Approximate values from a learned model for materials that may not exist (not simulated directly)

compound; space group; theory; Im ε_inter at ħω = 0.5 eV
La3Au2Rh; Cmmm, No. 65; ML-r2SCAN; 56
Ba2MgPt3Sn4; P-4m2, No. 115; ML-r2SCAN; 51
ScZn2Ga; I4/mmm, No. 139; ML-r2SCAN; 39.9
ZrTi2CuSb; P4/mmm, No. 123; ML-r2SCAN; 48
Ca5Pt12Ag7; R-3m, No. 166; ML-r2SCAN; 77
Gd6BN3; P21/m; ML-r2SCAN; 30.2
CaMgAg4Ge2; R-3m, No. 166; ML-r2SCAN; 29.6
SrGe; P4/mmm; ML-r2SCAN; 11.1
Rh8Pt2Pd; C2/m, No. 12; ML-r2SCAN; 215
PtCrGa; C2/m, No. 12; ML-r2SCAN; 41.4
Fe6Nb; R-3, No. 148; ML-r2SCAN; 63
La3ScPSe3; R-3m, No. 166; ML-r2SCAN+rVV10; 31.0